Values estimated by a neural network (not calculations)

Crystal & Space group & Theory & ΔH_f [eV/atom] \\
\hline
Ba3CaMgBe3S8 & P2_1/m, No. 11 & ML-DFT (r2SCAN) & -1.86 \\
Li4Ti9O20 (lithium titanium oxide) & C2, No. 5 & ML-DFT (r2SCAN) & -3.15 \\
Ba2MnSe4 & Pnma & ML-r²SCAN+rVV10 & -1.61 \\
TiMnAs2 (titanium manganese arsenide) & P-3m1, No. 164 & ML-DFT (r2SCAN) & -0.75 \\